ML-HSE predicts that Al$_2$GeS$_4$ (#164) has a predicted VBM–CBM gap of 1.84 eV.
ML-r²SCAN predicts that K$_4$TmSc$_{14}$TeSe$_{21}$ (#8) has a formation energy of -1.91 eV per atom.
ML-r2SCAN+rVV10 on a learned potential's paths predicts that Sb migration by the vacancy mechanism in AlGa7Sb8 (F-43m) (charge: -3, path: the easiest) has an activation barrier for hopping of 2.00 eV.
ML-r2SCAN+rVV10 gives monolayer GeS on AuAl2(111) an unrelaxed separation energy per unit area of 1.24 J m⁻².
ML-r2SCAN+rVV10 with HSE06 band edges gives P-3m1 TiS2(0001) on F-43m SiGe(110) a valence band offset (TiS$_2$ relative to SiGe) of 0.21 eV.
ML-r2SCAN+rVV10, without spin-orbit coupling, over all directions predicts that AcSmBi2Te6 (Cmcm) has a conduction-band effective mass of 0.34 m0.
ML-r2SCAN with HSE06 band edges predicts that N-terminated diamond (100) covered by Pt$_3$Zn (remark: this method failed a lab check) has an electron barrier height of 3.27 eV.
ML-r2SCAN with HSE06 band edges predicts that AlGaN$_2$ (10$\bar{1}$0) covered by Zr$_3$Au (remark: this method failed a lab check) has an electron barrier height of 1.55 eV.
ML-r2SCAN+rVV10 gives the (10-10) surface of BaLaPt (P-3m1) a WF of 2.46 eV.
ML-r2SCAN+rVV10 gives Cs$_5$Rb$_3$CaI$_{12}$ (#84) a formation energy of -1.61 eV per atom.
ML-r2SCAN+rVV10 gives monolayer PdSe2 on TaC(100) an unrelaxed separation energy per unit area of 1.49 J m⁻².
ML-r2SCAN+rVV10 gives amorphous Zr$_{18.4}$La$_8$Si$_{4.5}$Hf$_{3.8}$O$_{65.3}$ (remark: a learned potential made the glass) a formation energy per atom (E$_{form}$) of -3.63 eV per atom.
ML-r2SCAN+rVV10 gives monolayer WSe2 on Au(100) an unrelaxed separation energy per unit area of 0.70 J m⁻².
ML-r2SCAN+rVV10 with HSE06 band edges predicts that the MgTiO$_3$ (10$\bar{1}$4)–Na (110) interface has an electron barrier height of 0.51 eV.
ML-r2SCAN+rVV10 with HSE06 band edges predicts that WSSe monolayer (Se side down)/HfTe$_2$ (remark: this method failed a lab check) has an electron barrier height of 1.53 eV.
ML-r²SCAN predicts that amorphous Al82Zr18 oxide (remark: a learned potential made the glass) has a static dielectric constant of 11.1.
ML-r²SCAN gives Ta$_{17}$PN$_{30}$ (#38) a predicted VBM–CBM gap of 1.36 eV.
ML-r²SCAN predicts that a solid solution of magnesium in aluminum at a temperature of 700 K has a grain-boundary segregation free energy ΔG$_{seg}$ of -0.31 eV.
ML-r²SCAN predicts that Ir$_2$CoSn (#119) has a predicted VBM–CBM gap of 0.00 eV.
ML-r2SCAN+rVV10 gives Cs$_3$K$_3$Y$_2$Pu$_4$O$_{12}$ (#2) a conduction-band effective mass of 2.8 m0.
ML-r²SCAN gives MgHfP2 (I-42d) (at 300 K) a κ$_L$ (isotopically pure) of 13.7 W/mK.
ML-r²SCAN predicts that a neutral vacancy on the Ga sublattice in Ta$_{10}$Nb$_2$Ga$_3$ (#58) (gallium-rich environment) has an E$_{form}$ of 3.44 eV.
ML-r²SCAN predicts that Ir3Bi2S2 (C2/m) has a formation energy of -0.17 eV per atom.
ML-r²SCAN predicts that Ru$_2$NbGe (#139) has a formation energy of -0.36 eV per atom.
ML-HSE06+D3 gives SiBS$_3$ (#36) a predicted VBM–CBM gap of 2.70 eV.
ML-r²SCAN gives BaAgAs$_2$ (#63) a formation energy of -0.68 eV per atom.
ML-HSE06 + spin-orbit coupling gives the AlSb/Zn$_{0.375}$Cd$_{0.625}$S$_{0.4375}$Se$_{0.5625}$ interface, strained to Zn$_{0.5625}$Cd$_{0.4375}$Se (001) (remark: this method failed a lab check) a conduction band offset (Zn$_{0.375}$Cd$_{0.625}$S$_{0.4375}$Se$_{0.5625}$ relative to AlSb) of -0.75 eV.
ML-r²SCAN gives V2CoH6 (Immm) a modulus of rigidity of 67 GPa.
ML-r²SCAN predicts that Zr$_3$VPt$_{12}$ (#123) has a compression modulus of 240 GPa.
an ML model of an optimally tuned hybrid with spin-orbit coupling predicts that Tl$_2$Te$_5$O$_{13}$ (#2) has a predicted VBM–CBM gap of 3.62 eV.
ML-r²SCAN gives LaScZn$_6$Sn$_3$ (#189) a modulus of rigidity of 35.7 GPa.
ML-r²SCAN predicts that the Hf(CN$_2$)$_2$(101) surface (#136) has an ionization energy of 6.49 eV.